Machine-learning estimates, not calculations

| compound | space group | system | method | remark | result |
|---|---|---|---|---|---|
| corundum (Al2O3) | - | nearest-neighbor pair of an extra, interstitial Cl atom and Si substituting for Al | ML-predicted HSE06 | - | energy released by the reaction Si_Al(+1) + Cl_i(-1) → Si_Al–Cl_i(0) 0.82 eV |
| hexagonal La2O3 | - | chlorine on the oxygen site next to a Fe_i interstitial | ML-estimated HSE06 | - | energy released by the reaction Cl_O(0) + Fe_i(-2) → Cl_O–Fe_i(-2) 0.58 eV |
| monoclinic HfO2 | - | single Zr atom replacing Hf as a nearest neighbour of P substituting for O | ML-predicted HSE06 | - | binding energy (positive if they attract) (P_O(+7) + Zr_Hf(0) → P_O–Zr_Hf(+7)) 0.04 eV |
| diamond | - | substitutional Ni on the C site in the first coordination shell of the C monovacancy | estimated HSE06 | shallow levels aren't counted | ε(-2/-3) − E_V 4.91 eV |
| diamond-cubic Ge | - | nearest-neighbor pair of a nitrogen interstitial and aluminum on the germanium site | ML-HSE06 | shallow levels aren't counted | transition level above valence band (0/-1) 0.72 eV |
| β-Ga2O3 | C2/m | substitutional As on the O site and one Li atom in place of a host Ga atom side by side | ML-estimated HSE06 | - | binding energy evaluated at the host's own trapped hole's level 5.39 eV |
| rutile GeO2 | - | interstitially diffusing As carrying total charge +5 | surrogate HSE06 | - | hopping barrier for long-range diffusion 1.27 eV |
| zinc-blende ZnS | - | 1NN complex of one Al atom in place of a host Zn atom with Ta on the Zn sublattice | surrogate HSE06 | - | binding energy for Al_Zn(+1) + Ta_Zn(0) → Al_Zn–Ta_Zn(+1) 0.12 eV |
| 3C-SiC | F-43m | B on Si's site next to P on C's site | surrogate HSE06 | - | E_B (neutral) 3.45 eV |
| bixbyite In2O3 | Ia-3 | 1NN complex of Mo substituting for In with a single S atom replacing O | surrogate HSE06 | shallow levels aren't counted | thermodynamic +5/+3 level above the valence band 0.69 eV |
| diamond cubic Si | Fd-3m | single Li interstitial and an extra Na atom between lattice sites on neighbouring sites | ML-HSE06 | - | Fermi-level-dependent binding energy at mid-gap -0.33 eV |
| B3 AlAs | - | complex of C substituting for As and an In_Al substitution | surrogate HSE06 | - | binding energy (positive if they attract) (between neutral defects) 0.12 eV |
| ZrO2 | P42/nmc | N migration by the vacancy mechanism, tetragonal, on O's site, paired with a vacancy of O, charge -1 | ML-predicted HSE06 | - | migration barrier 2.48 eV |
| HfZrO4 | Pc | Ca_Hf-Mg_Hf pair, an ordered alloy | ML-HSE06 | shallow levels aren't counted | energy of the +1/0 transition above the valence band top 0.66 eV |
| 2H-MoS2 | - | K_Mo-Ta_Mo complex | surrogate HSE06 | shallow levels aren't counted | energy of the -2/-3 transition above the valence band top 1.22 eV |
| rock-salt MgO | - | +1 state of I(i) | estimated r2SCAN | - | long-range migration barrier 1.84 eV |
| ZnTe | F-43m | Fe hopping via vacancies, zinc-blende, on Zn's site, paired with a vacancy of Zn, charge -3 | estimated r2SCAN | - | kinetic barrier to long-range diffusion 1.23 eV |
| fluorite CaF2 | - | Sr in interstitial configuration, q = +2 | ML-r2SCAN | - | energy barrier for diffusion (excluding formation) 2.39 eV |
| wurtzite GaN | P63mc | Cd on Ga's site next to interstitial Co | ML-estimated HSE06 | - | binding energy of the neutral pair 3.48 eV |
| 2H-WSe2 | P63/mmc | 1NN complex of the Ta_W substitutional defect with the Mg-on-W substitution | surrogate HSE06 | shallow levels aren't counted | transition level below conduction band (-1/-2) 0.55 eV |
| bulk hexagonal BN | - | Ca_B substitution next to substitutional Sn on the B sublattice | ML-HSE06 | - | equilibrium binding energy at the conduction band's bottom 0.02 eV |
| zinc-blende ZnSe | - | 1NN complex of the Mg_Zn substitutional defect with interstitial N | ML-predicted HSE06 | - | pair binding energy (Mg_Zn(0) + N_i(+1) → Mg_Zn–N_i(+1)) 0.33 eV |
| wurtzite AlN | - | Te on N's site next to interstitial Be | surrogate HSE06 | - | complex binding energy for total charge 0 0.81 eV |
| quartz (SiO2) | P3221 | first-neighbour pair formed by Ca at a site normally held by Si and F on the O sublattice | ML-estimated HSE06 | shallow levels aren't counted | transition level above valence band (+1/0) 1.38 eV |
| ZB InP | - | As on In's site next to B on In's site | ML-predicted HSE06 | - | stabilization energy of the pair in As_In(+1) + B_In(0) → As_In–B_In(+1) 0.08 eV |
| TiO2 | I41/amd | F migration by the vacancy mechanism, anatase, on O's site, paired with a vacancy of O, charge +1 | ML-predicted r2SCAN | - | hopping barrier for long-range diffusion 2.22 eV |
| BAs | F-43m | Nb(B) diffusing via V(B) in the +1 charge state, zinc-blende | ML-r2SCAN | - | rate-limiting migration barrier 4.07 eV |
| zinc-blende GaAs | - | N_As-Zr_Ga complex | surrogate HSE06 | - | binding energy (positive if they attract) (N_As(0) + Zr_Ga(+1) + 2 e⁻ → N_As–Zr_Ga(-1)) 0.57 eV |
| GaSb-I | - | first-neighbour pair formed by the Te_Sb substitutional defect and the Hf_Ga substitutional defect | ML-HSE06 | shallow levels aren't counted | E(+2/0) − E_VBM 0.56 eV |
| wurtzite BeO | - | Be monovacancy adjacent to one Li atom in place of a host Be atom | surrogate HSE06 | - | binding energy for E_F pinned at the conduction band's bottom -1.16 eV |